Calculated results with some random noise added

{"compound": "4H-SiC", "system": "nearest-neighbour pair of the B-on-C substitution and the Al-on-Si substitution", "method": "approximate HSE06", "binding energy (positive if they attract) (Al_Si(0) + B_C(0) → Al_Si–B_C(0)) [eV]": 0.86}
{"compound": "polar orthorhombic HfO2", "system": "Ti_Hf-Zr_Hf pair", "method": "approximate HSE06", "transition level above valence band (+1/0) [eV]": 0.72}